Estimated by a model fitted to DFT

When hexagonal TiB₂(101̄2) covered by β-Mn-type Mo₃Al₂C(100) is calculated with surrogate r2SCAN+rVV10, the interfacial work of separation is 4.46 J m⁻².

When orthorhombic Sb₂Se₃(100) covered by tetragonal InGaP₂(100) [zincblende (110)] is calculated with surrogate r2SCAN+rVV10, the interfacial work of separation is 0.38 J m⁻².

When Cmcm TaB(111) on Cmce BaSiN2(010) is calculated with surrogate r2SCAN+rVV10 (remark: this method failed a lab check: work of separation), the interfacial work of separation is 0.79 J m⁻².

When WC-type MoP(101̄0) covered by δ-NbN(100) is calculated with surrogate r2SCAN+rVV10, the interfacial work of separation is 3.17 J m⁻².